Predictions of a model fitted to DFT for possibly hypothetical materials:

formula; space group; method; ε2^inter(0.5 eV)
Ag2(PF6)F2; P-1, no. 2; ML-r2SCAN; 1.9
PdAu6Ag2; C2/m; ML-r2SCAN; 54
Pd3AuZn8; C2/m, no. 12; ML-r2SCAN; 76
La2Pt4Si3Bi; P-4m2; ML-r2SCAN; 56
TcPd3Zn2; Pmm2, no. 25; ML-r2SCAN; 74
Y3CuN2; Pmmn, no. 59; ML-r2SCAN+rVV10; 24
MgIrPd2Si; P4/mmm, no. 123; ML-r2SCAN; 35
Ba2Mg3Al; R-3m, no. 166; ML-r2SCAN; 72
Ta12MnSbPdO17; P-31c, no. 163; ML-r2SCAN; 12
Sr3Zr3Sn8; Immm, no. 71; ML-r2SCAN; 49
Ti6SiS2; P-62m; ML-r2SCAN; 66
Mg2Sb; C2/m, no. 12; ML-r2SCAN; 13
YTa4S8; P6_3/mmc, no. 194; ML-r2SCAN; 2.6
Mg4PdZn5; P4/mmm, no. 123; ML-r2SCAN; 118
Ca3P16Pt3Au2; I4mm, no. 107; ML-r2SCAN; 11
Ba2SrPd; Immm, no. 71; ML-r2SCAN+rVV10; 42
ScCaAs2; P4/nmm, no. 129; ML-r2SCAN; 11
Ca4La3Te8; C2/m, no. 12; ML-r2SCAN; 0.35
Mg4NbZr2; R-3m, no. 166; ML-r2SCAN; 76
NiRh5Zn4; P4/mmm; ML-r2SCAN; 67
Y2Ru2B2N; C2/m, no. 12; ML-r2SCAN; 31
CdMo6As8; R-3, no. 148; ML-r2SCAN; 42
V12SrCu6; Im-3, no. 204; ML-r2SCAN; 83
GdPtZn2; Pmmn, no. 59; ML-r2SCAN; 55
DyTa12GaPd2Rh15; P2/m, no. 10; ML-r2SCAN; 88
GdThInGeRu; P-42m; ML-r2SCAN; 39
Sr3Mg2Pd4Ga2; P-3m1, no. 164; ML-r2SCAN; 71
Mg5RuAu4; P4/mmm; ML-r2SCAN; 91
Tb3Pu2Mn5Al5; Pnma, no. 62; ML-r2SCAN; 63
TeIr3Sc2; P6/mmm, no. 191; ML-r2SCAN; 40
VCo5As; P4/mmm, no. 123; ML-r2SCAN; 49
CsPd6Te2; P4/mmm, no. 123; ML-r2SCAN; 36